ML-r2SCAN+rVV10 gives BaAgAsS4 (I-4, no. 82) an average electron effective mass of 1.55 m0.